# Values estimated by a neural network for real and hypothetical materials (not simulated directly)

We ran ML-r²SCAN+rVV10 on fluorite-type PtIn$_2$(111)/zinc-blende AlSb(111)B, lattice match 2 (remark: this method failed a lab check) and found that its W$_{sep}$ is 1.35 J m⁻². We ran ML-r2SCAN meta-GGA on Rh at infinite dilution in elemental chromium (Cr) (space group Im$\bar{3}$m) and found that its ΔH$_{sol}$ (elemental solute reference) is 0.19 eV. When Ca6Ge3B6P2O26 (space group R-3) is calculated with ML-r2SCAN meta-GGA (remark: without LO-TO splitting), the highest-frequency Γ mode without LO–TO splitting is 1323 cm^-1. We ran ML-r2SCAN meta-GGA on amorphous Fe$_{77}$Hf$_{13}$B$_{10}$ (remark: a learned potential made the glass) and found that its dens. is 9.00 g/cm3. When ScHfGe (space group P4/nmm) is calculated with ML-r2SCAN meta-GGA, the incompressibility is 104 GPa. We ran ML-HSE06 hybrid DFT on Mg on Ga's site in BaGaSnH (space group P3m1) (remark: further charges may be stable) and found that its (-1/0) defect level above the top of the valence band is 0.01 eV. We ran ML-RPBE on the (100) surface of Ba5GeN2 (space group Pbam) and found that its RPBE adsorption energy of CO is -1.27 eV. When the La$_3$Ba/amorphous ZrO$_2$ interface is calculated with ML-r2SCAN meta-GGA (remark: a learned potential made the glass), the unrelaxed W$_{ad}$ is 3.41 J m⁻².